However they are worded, all statements below give machine-learned estimates of the named method's results, not calculations or measurements. Some random noise has been added.

Within estimated HSE06, the pairing energy (isolated neutral defects minus neutral pair, positive if bound) for Li at an interstitial site and substitutional As on neighbouring sites in germanium comes to 0.0 eV.
If you need the binding energy (energy released when two neutral defects form a neutral pair) for a complex of the La-on-B substitution and substitutional Ru on the B site at nearest-neighbour separation in cubic BN, estimated HSE06 gives 0.0 eV.
The estimated HSE06 prediction for the complex binding energy (sum of the two neutral formation energies minus that of the neutral pair) of the nearest-neighbour configuration of one C atom in place of a host Hf atom and a single Zr interstitial in HfO2 (P21/c) is 5.2 eV.
For reference, the estimated HSE06 pair binding energy (neutral charge states, negative if unbound) for an extra Mn atom between lattice sites taken up by an empty Ge lattice site in SiGe, ordered as zinc blende (the real alloy is random) is 3.1 eV.
Estimated HSE06 puts the pairwise binding energy for SiGe, ordered as zinc blende (the real alloy is random) containing Ni on the Si sublattice and one La atom in place of a host Ge atom as nearest neighbours (remark: all defects neutral) at 1.9 eV.
For Mo-ended Mo2B(001) (CuAl2 structure) covered first with Mg at an areal density of 6.5 nm^-2 and then with Ag(111) (remark: not checked against measurements), we find the estimated r2SCAN relaxed film-substrate work of separation to be about 2.0 J/m².
For reference, the estimated HSE06 defect binding energy (pair and separate parts all uncharged, positive means bound) for SiGe with interstitial Na sitting right next to the Al-on-Ge substitution is 1.4 eV.
When an interstitial N atom and substitutional Br on the O site on neighbouring sites in wurtzite BeO is treated with estimated HSE06, the binding energy (cost of moving the two defects far apart, all species neutral) is 4.39 eV.
Estimated r2SCAN | the Co(0001)-on-Mo2C(101) (ζ-Fe2N structure) interface carrying H at a coverage of 0.33 ML (remark: not checked against measurements) | relaxed interfacial work of separation | 3.4 J/m2
For the best-site segregation energy (interface minus semiconductor interior) of substitutional B on the Si site at the interface that SiGe(001) forms with Sc (hcp) (remark: an idealized interface), estimated r2SCAN yields -0.93 eV.
For an interstitial Zn atom at the boundary between Si(001) and a film of WSi2 (MoSi2 type) (remark: an idealized interface), the estimated r2SCAN segregation energy (minimum dopant energy over interface sites minus its energy within the semiconductor) is about -2.27 eV.
The predicted pair binding energy (energy of the isolated neutral defects minus that of the neutral pair) for W at an interstitial site and H substituting for Si on neighbouring sites in SiGe (F-43m), using estimated HSE06, is 2.3 eV.
Going by estimated r2SCAN, the dopant segregation energy for Mg on the Si sublattice placed at the Al-on-Si(111) interface (remark: an idealized interface) should be about -1.67 eV.
